Estimates, from a fitted model

# ML-estimated band gap E_g [eV]; ML-estimated thermal conductivity k [W/(m K)]; ML-estimated Young's modulus [GPa]; ML-estimated static dielectric constant
K2Cd(SO3)2: 5.28 1.43 47.3 7.9
Ba₂AlClO₃: 5.41 1.75 85 12.6
Ce₂.₉₅Sm₀.₀₅SnAu₀.₈₁S₇: 1.90 0.83 74 15.9
Nd0.85Eu0.15CrO3: 2.64 3.97 244 21.0
PtTe2Ag3: 0.26 0.341 42.6 23.0
Rb₂VCr₂O₄ (rubidium vanadium chromium oxide): 1.25 2.76 89 10.1
In₄PbSe₇ (indium lead selenide): 1.68 0.65 39.8 22.9
Au₃F₅O₉Sr₇: 2.48 1.85 107 10.3
BaLiGaS₃ (barium lithium gallium sulfide): 3.61 1.65 63 10.4
Al₀.₅₁In₀.₄₉CuTe₂ (aluminum indium copper telluride): 1.45 2.98 57 10.9
BaCeAgS3: 2.10 0.92 68 15.0
Cs₀.₉₅Rb₀.₀₅SnCl₂Br: 2.35 0.60 25.0 28.2
Ag0.7Na2.3YCl6: 4.85 0.64 24.8 7.2
SrI₀.₀₂Br₁.₉₈: 6.28 1.12 29.4 7.4
Zn₀.₈Tb₀.₂P₂ (zinc terbium phosphide): 1.26 3.00 113 13.3
Cu₂ZnWS₄ (copper zinc tungsten sulfide) [Pmn2₁]: 2.03 3.32 82 8.9
CaLiAlS₃ (calcium lithium aluminum sulfide): 4.40 2.42 72 10.6
NbAg₃Te₃.₈₃Se₀.₁₇: 1.39 0.86 28.5 7.8
Cu2Sn0.3Si0.7S3: 1.83 1.40 83 10.3
BaCeCuTe₃ (barium cerium copper telluride) [Cmcm]: 1.29 0.92 46.7 15.4
S₂Pt₀.₉₆Ir₀.₀₄O₆: 2.40 4.69 34.1 5.3
BBi(SeO3)3: 3.87 1.28 53 16.8
intermetallic K₀.₉₂Li₀.₀₈BeBi: 0.46 4.13 44.7 12.9
Cu₀.₃₉₄₈Ag₀.₀₂₅₂Bi₂Se₃ (copper silver bismuth selenide): 0.63 0.64 44.1 53
Ba₀.₉₀₆Ca₀.₉₀₆H₂.₆₁₈Cl: 3.41 1.98 60 10.2
Cu₆PSe₀.₅S₄.₅Cl: 2.15 0.80 67 9.8
K0.03Cs0.97InTe2O6: 3.90 1.15 52 12.4
Ca₂Mg(BO₃)₂: 7.41 4.27 149 9.5
Ge0.04TePb0.96: 0.30 1.82 60 401
P1.2V4.8O13 [C2/m]: 1.26 2.45 130 10.9
KAlSe₂O₆: 5.51 2.14 67 7.5
Ge0.77Sn0.23S: 1.43 1.01 47.2 26.4